Machine-learning estimates, not calculations

Compound & Functional & Interface separation energy [J m-2] \\
\hline
tetragonal HfO2(100)/rhombohedral ZnTiO3(10-14) interface & ML-r2SCAN+rVV10 & 2.1 \\